Compound  Method  Interface energy per unit area [J m⁻²]
Ni₃B on top of Ge (111)  ML-r2SCAN  0.64
ZrRh3 on Ga2AsSb(001)  ML-r2SCAN  0.21
Ag₃Sn on top of Ga₂AsP (110)  ML-r2SCAN  0.76
Be on top of β-Ga₂O₃ (001)  ML-r2SCAN  -2.76
Pt₂Si on top of GaN (0001)  ML-r2SCAN  1.31
YZn12 on In2AsP(001)  ML-r2SCAN  0.50
AgZn on top of AlGaN₂ (0001̄)  ML-r2SCAN  1.61
TiNi on top of InGaAs₂ (001)  ML-r2SCAN  0.15
Ni₂In on top of AlGaAs₂ (001)  ML-r2SCAN  0.42
ErS on O-terminated diamond(001)  ML-r2SCAN  -5.18
CoSn2 on AlGaN2(10-10)  ML-r2SCAN  1.69
MgAg on top of AlP (001)  ML-r2SCAN  0.72
ErBi on top of CdS (0001)  ML-r2SCAN  -1.44
Mg2La on ZnO(000-1)  ML-r2SCAN  -6.90
YSn₃ on top of InP (001)  ML-r2SCAN  -0.06
Cr on top of Ge (001)  ML-r2SCAN  1.49